crystal & theory & remark & hole barrier from the first layer into the second [eV] \\
\hline
interface of InSb with Al0.9375In0.0625Sb grown on In0.125Ga0.875Sb(001) & ML-HSE06 + SOC & this method failed a lab check & 0.7 \\
interface of In0.625Al0.375As0.9375P0.0625 with GaSb0.4375As0.5625 grown on In0.5Al0.5As(001) & ML-HSE06 + SOC & this method failed a lab check & -0.6 \\
interface of Ga0.6875Al0.3125N with In0.125Al0.375Ga0.5N grown on GaN(10−10) & ML-HSE06 + SOC & this method failed a lab check & -0.1 \\
GaSb/In0.75Ga0.25As on InP(001) & ML-HSE06 + SOC & this method failed a lab check & 0.8 \\
Si0.21875Ge0.78125/InP0.6875Sb0.3125 on Ge0.9Sn0.1(001) & ML-HSE06 + SOC & this method failed a lab check & 0.0 \\
interface of In0.3125Al0.4375Ga0.25N with Ga0.8125Al0.1875N grown on GaN(0001) & ML-HSE06 + SOC & this method failed a lab check & 0.2 \\
GaAs0.3125Sb0.6875/GaAs0.4375Sb0.5625 on InP(001) & ML-HSE06 + SOC & this method failed a lab check & 0.1 \\
interface of In0.4375Al0.25Ga0.3125As0.4375Sb0.5625 with GaSb0.875As0.125 grown on GaSb(001) & ML-HSE06 + SOC & this method failed a lab check & -0.3 \\
interface of Al0.1875Ga0.8125P0.5625Sb0.4375 with In0.1875Al0.8125As0.625Sb0.375 grown on InP(110) & ML-HSE06 + SOC & this method failed a lab check & 0.2 \\
interface of GaAs with ZnS grown on GaAs0.9375P0.0625(001) & ML-HSE06 + SOC & this method failed a lab check & 1.4 \\
interface of ZnSe with GaSb0.6875P0.3125 grown on InP(001) & ML-HSE06 + SOC & this method failed a lab check & -1.2 \\
interface of Ga0.75In0.25As with In0.4375Al0.1875Ga0.375As grown on In0.9375Ga0.0625P(110) & ML-HSE06 + SOC & this method failed a lab check & 0.2 \\
AlAs0.8125Sb0.1875/In0.1875Ga0.8125As0.125Sb0.875 on InP(110) & ML-HSE06 + SOC & this method failed a lab check & -1.1 \\
interface of Al0.625Ga0.375As0.4375P0.5625 with AlSb0.125As0.875 grown on InP(001) & ML-HSE06 + SOC & this method failed a lab check & 0.0 \\
interface of Ga0.75In0.25Sb with Ge0.5625Si0.4375 grown on InP(001) & ML-HSE06 + SOC & this method failed a lab check & 0.5 \\
interface of Hg0.375Mg0.625S0.8125Te0.1875 with Al0.375Ga0.625As0.875Sb0.125 grown on Al0.8125Ga0.1875P(110) & ML-HSE06 + SOC & this method failed a lab check & -1.0 \\